# A fitted model's guesses for materials that may not exist

At the ML-r²SCAN+rVV10 level, the tetragonal Fe6Ga2Ge(105) surface (space group No. 139) shows a surface energy per unit area of 1.9 J m⁻².
According to ML-r²SCAN, the tetragonal HfGeS4(001) surface (space group No. 142) has a surface energy per unit area of 0.3 J m⁻².
At the ML-r²SCAN level, the hexagonal MgTa5C6(10-10) surface (space group No. 194) shows a surface energy per unit area of 2.4 J m⁻².
According to ML-r²SCAN, the cubic Rh2Ge(331) surface (space group No. 225) has a surface energy per unit area of 1.8 J m⁻².
At the ML-r²SCAN level, the tetragonal Sc8Mn(310) surface (space group No. 139) shows a surface energy per unit area of 1.2 J m⁻².
According to ML-r²SCAN+rVV10, the monoclinic Si2At4(10-2) surface (space group No. 14) has a surface energy per unit area of 0.1 J m⁻².
According to ML-r²SCAN+rVV10, the tetragonal Ga4GeAs2S(211) surface (space group No. 121) has a surface energy per unit area of 0.9 J m⁻².
According to ML-r²SCAN, the cubic Sr2TiRuO6(111) surface (space group No. 225) has a surface energy per unit area of 1.7 J m⁻².
At the ML-r²SCAN level, the (10-10) surface of FeMoC2 (space group P63/mmc) shows a surface energy per unit area of 2.4 J m⁻².
According to ML-r²SCAN, the trigonal TaCu2Si2(0001) surface (space group No. 164) has a surface energy per unit area of 1.0 J m⁻².
At the ML-r²SCAN+rVV10 level, the tetragonal TlCuS(100) surface (space group No. 129) shows a surface energy per unit area of 0.3 J m⁻².
According to ML-r²SCAN+rVV10, the monoclinic K4MnAs2S8(100) surface (space group No. 13) has a surface energy per unit area of 0.3 J m⁻².
According to ML-r²SCAN+rVV10, the tetragonal CaAg2GeS4(001) surface (space group No. 111) has a surface energy per unit area of 0.5 J m⁻².
According to ML-r²SCAN+rVV10, the (102) surface of Mg4MnO4N (space group I4/mmm) has a surface energy per unit area of 1.5 J m⁻².
At the ML-r²SCAN level, the orthorhombic Sr3Al2Ge2(010) surface (space group No. 71) shows a surface energy per unit area of 0.6 J m⁻².
At the ML-r²SCAN level, the tetragonal Mo2GeB2(211) surface (space group No. 127) shows a surface energy per unit area of 1.5 J m⁻².
According to ML-r²SCAN, the orthorhombic ZnMn2WN4(010) surface (space group No. 31) has a surface energy per unit area of 1.0 J m⁻².
According to ML-optB86b-vdW, the orthorhombic YTe5(021) surface (space group No. 63) has a surface energy per unit area of 0.2 J m⁻².
According to ML-r²SCAN, the orthorhombic YAu2Si(001) surface (space group No. 62) has a surface energy per unit area of 1.2 J m⁻².
According to ML-r²SCAN, the tetragonal Mg3In12Bi(103) surface (space group No. 123) has a surface energy per unit area of 0.4 J m⁻².
At the ML-r²SCAN level, the (20-3) surface of C10H9I3N2 (space group P-1) shows a surface energy per unit area of 0.0 J m⁻².
At the ML-r²SCAN level, the (21-34) surface of BaMn2(PO4)2 (space group R-3) shows a surface energy per unit area of 0.7 J m⁻².
According to ML-r²SCAN, the cubic RaZrO3(100) surface (space group No. 221) has a surface energy per unit area of 1.1 J m⁻².
At the ML-r²SCAN+U level, the (104) surface of GdScO3 (space group Pnma) shows a surface energy per unit area of 1.5 J m⁻².